monoclinic Y<sub>5</sub>La<sub>7</sub>Sb<sub>4</sub>O<sub>28</sub> (space group Pm, No. 6) by ML-r2SCAN shifted to the HSE06 gap -> Abbe number 42.2
monoclinic Ga<sub>4</sub>Pd (space group C2/m, No. 12) by ML-r2SCAN -> interband ε2 (1.5 eV) 38.4